Machine-learning estimates, not calculations

{"compound": "tetragonal TiAl3(001)/tetragonal Zr5Te4(100)", "method": "estimated r²SCAN+rVV10", "separation work [J/m2]": 1.3}
{"compound": "tetragonal YB4(110)/cubic LaH2(111)", "method": "estimated r²SCAN+rVV10", "separation work [J/m2]": 3.2}
{"compound": "tetragonal BaMoO4(112)/tetragonal Cu2HgGeS4(001)", "method": "estimated r²SCAN+rVV10", "separation work [J/m2]": 0.5}
{"compound": "β-WP2(021)/tetragonal Ir3Si(110)", "method": "estimated r²SCAN+rVV10", "separation work [J/m2]": 4.3}